Estimated by a model fitted to DFT

| Compound | Theory | Remark | Ideal work of separation [J m⁻²] |
|---|---|---|---|
| Pm-3m VRh3(100) on Fm-3m Pb(100) | ML-predicted r2SCAN+rVV10 | - | 2.62 |
| rutile RuO2(110) deposited on cubic AuZn(100) | ML-predicted r2SCAN+rVV10 | - | 2.68 |
| orthorhombic NiSi(001) deposited on orthorhombic Pd7Se4(010) | ML-predicted r2SCAN+rVV10 | - | 2.93 |
| Ce(001)/TiSi-terminated Ti5Si3(0001) (Mn5Si3 structure) interface | ML-predicted r2SCAN+rVV10 | this method has passed no lab check, and failed one on pairs that react | 2.75 |